Surrogate-model predictions

| crystal | symmetry | case | theory | remark | result |
|---|---|---|---|---|---|
| wurtzite gallium(III) nitride | P63mc, no. 186 | Cd-Hf pair (Cd_Ga–Hf_Ga) | ML-DFT-HSE06 | shallow levels aren't counted | (0/1+) donor level above the valence band 0.07 eV |
| α-aluminium oxide | R-3c, no. 167 | La-Ni pair (La_Al–Ni_i) | ML-DFT-HSE06 | shallow levels aren't counted | (2+/3+) triple donor level above the valence band 0.94 eV |
| monoclinic HfO2 | P21/c | As on O's site next to Zr on Hf's site | ML-DFT-HSE06 | shallow levels aren't counted | (5+/7+) transition level above the valence band 0.9 eV |